Machine-learning estimates for possibly hypothetical materials (not simulated directly)

Calculations on the junction between In₀.₁₂₅Al₀.₆₂₅Ga₀.₂₅N and AlN, coherently strained to (10−10)-oriented ZnO with ML-HSE06+SOC (remark: this method failed a lab check) yield a VBO (In₀.₁₂₅Al₀.₆₂₅Ga₀.₂₅N relative to AlN) of 0.26 eV.
Calculations on a-Sc–Al–Si–O (19.7 at.% Sc, 12.4 at.% Al, 6.6 at.% Si and 61.3 at.% O) with ML-r2SCAN (remark: a learned potential made the glass) yield an estimated bandgap with tail states of 4.21 eV.
With ML-r2SCAN+rVV10 with HSE06 band edges, we obtain for TiN(001) on β-silicon nitride-type Si₃N₄(0001) an n-type Schottky barrier of 3.44 eV.
With ML-r2SCAN, we obtain for NdCuO2 in P63/mmc (temperature: 300) an isotopically pure average lattice thermal conductivity at 300 K (r2SCAN, BTE) of 15.6 W/(m·K).
With ML-G0W0 with spin-orbit coupling, we obtain for AgAlTeSe in Cc an estimated electronic band gap of 2.30 eV.
Calculations on the junction between β-Al₀.₂₅In₀.₅Ga₁.₂₅O₃ and β-(Al₀.₃₇₅Ga₀.₆₂₅)₂O₃, coherently strained to (−201)-oriented β-Al₀.₂₅Ga₁.₇₅O₃ with an ML model of a dielectric-dependent hybrid+SOC (remark: this method failed a lab check) yield a VBO (β-Al₀.₂₅In₀.₅Ga₁.₂₅O₃ relative to β-Al₀.₇₅Ga₁.₂₅O₃) of 0.49 eV.
Calculations on Fm-3m Al(100) on Fm-3m PbSe(100), fit 2 with ML-r2SCAN+rVV10 with HSE06 band edges (remark: this method failed a lab check) yield an n-type Schottky barrier of -0.19 eV.
With ML-r2SCAN+rVV10 with HSE06 band edges, we obtain for tetragonal Ba₂Nb₅O₉(001) deposited on tetragonal AgGaSe₂(101) (remark: this method failed a lab check) an n-type Schottky barrier of 0.11 eV.
Calculations on Si0.40625Ge0.59375/GaAs0.8125P0.1875 on InP(001) with ML-HSE06+SOC (remark: this method failed a lab check) yield a CBO (GaAs₀.₈₁₂₅P₀.₁₈₇₅ relative to Si₀.₄₀₆₂₅Ge₀.₅₉₃₇₅) of 0.22 eV.
Calculations on SiTe₉Mo₂Pb₄ in Pmn2₁ with ML-r2SCAN+rVV10 yield an isotopically pure average lattice thermal conductivity at 300 K (r2SCAN, BTE) of 0.59 W/(m·K).
With ML-r2SCAN+rVV10 with HSE06 band edges, we obtain for cubic NiMnSb(111) deposited on cubic ZnTe(110) (remark: this method failed a lab check) an n-type Schottky barrier of 1.17 eV.
With ML-r2SCAN+rVV10 with HSE06 band edges, we obtain for a Se self-interstitial in Zn₄Ge₂Se₃S₉ in C2 (at the allowed chemical potentials that minimize its formation energy) (remark: further charges may be stable) an E_form (EF at midgap) of 1.45 eV.
With ML-r2SCAN+rVV10, we obtain for a (11-20) slab of ordered Mg₀.₈Cd₀.₂Te in P3m1 (from the bulk band edges) an E_vac − E_VBM of 5.78 eV.
With ML-r2SCAN, we obtain for a (001) slab of Zr₂CoIr in P4/mmm a r²SCAN adsorption energy of CO of -2.81 eV.
Calculations on a film of trigonal BaSb₂O₆(10-12) on orthorhombic CaNb₂O₆(100) with ML-r2SCAN+rVV10 with HSE06 band edges yield a VBO (BaSb₂O₆ relative to CaNb₂O₆) of -0.89 eV.
Calculations on the (001) surface of KCuS4 in P212121 with ML-r2SCAN yield a specific surface energy of 0.16 J/m2.
Calculations on O vacancy in NbVO5 in Cc with ML-r2SCAN with HSE06 band edges (remark: further charges may be stable) yield a donor level (+/0) above Ev of 3.55 eV.
With ML-r2SCAN, we obtain for Ta9Mn3Nb4C16 in P-62m a ρ(300 K) of 69 μΩ cm.
Calculations on Tl₁₂Ti₅O₁₆ in I-43m (at 300 kelvin) with ML-r2SCAN yield a lattice thermal conductivity κ_pure of isotopically pure material of 0.62 W/(m·K).
With ML-r2SCAN+rVV10 with HSE06 band edges, we obtain for tetragonal MnPt(110) deposited on orthorhombic Ag₃PS₄(110) (remark: this method failed a lab check) an n-type Schottky barrier of 1.21 eV.
Calculations on SrHgIn₂O₅ in Pnnm with ML-r2SCAN yield an estimated electronic band gap of 1.37 eV.
Calculations on monolayer antimonene on IrO2(110) with ML-r2SCAN+rVV10 with HSE06 band edges (remark: this method failed a lab check) yield an n-type Schottky barrier of 0.81 eV.
With ML-r2SCAN, we obtain for Be7SiN6 in Fmm2 (temperature: 300) an isotopically pure average lattice thermal conductivity at 300 K (r2SCAN, BTE) of 40 W/(m·K).
With ML-r2SCAN+D3, we obtain for a-GeSiAsSeS (atomic ratio Ge:Si:As:Se:S = 9:10:32:9:40) (remark: a learned potential made the glass) a ΔEf of -0.21 eV atom⁻¹.